Formula & Space group & Theory & Result \\
\hline
intermetallic Zr5TiRh4 & P4/mmm & ML-r2SCAN & resistivity × MFP along the best axis 10.0 ×10⁻¹⁶ Ω m² \\
Al4Mg3Ba5Te6Se8 & P63 & ML-r2SCAN+rVV10 & K 36 GPa \\